gold (111) coating on rock salt-type potassium bromide (001) by ML-r²SCAN+rVV10 with HSE06 band edges => n-type SBH 3.19 eV
LiCuO2 in C2/m, (001) surface by ML-r²SCAN+U+rVV10 => ionisation energy 5.69 eV
amorphous 69HfO₂-17SrO-14SiO₂ (mol%) by ML-r²SCAN+rVV10 (remark: a learned potential made the glass) => gravimetric density 7.54 g/cm³
Bi3 O7 Sb1 in P-1, W_Sb defect by ML-r²SCAN with HSE06 band edges (remark: further charges may be stable) => (1+/0) level relative to the valence band maximum 2.57 eV
AgFeGa2O4 in P-6m2 by ML-hybrid DFT (HSE06) => formation energy per atom -1.48 eV/atom
As2 Dy1 La1 in Fm-3m by ML-DFT (r2SCAN) => bulk modulus 76 GPa
B22 P4 S3 in C2/m, B_S defect by ML-hybrid DFT (HSE06) (remark: further charges may be stable) => acceptor ionization energy (0/1−) 1.02 eV
ditantalum silicide–aluminum phosphide (001) interface by ML-r²SCAN with HSE06 band edges (remark: this method failed a lab check) => n-type SBH 0.58 eV
Fm-3m Ag(111) on R-3c TeO3(0001) by ML-r²SCAN+rVV10 (remark: this method failed a lab check) => work of interfacial separation 2.32 J/m2
Sr2PbSe4 in P21/m, (010) surface, from the bulk band edges by ML-r²SCAN+rVV10 => ionisation energy 5.46 eV
Ba1 O6 Ta4 in P4/mmm, O vacancy hopping, path: the easiest by ML-r²SCAN on a learned potential's paths => barrier height for migration 2.34 eV
Ta2Cu3 in Cmcm, (010) surface by ML-RPBE => adsorption energy of atomic oxygen at the GGA-RPBE level -1.40 eV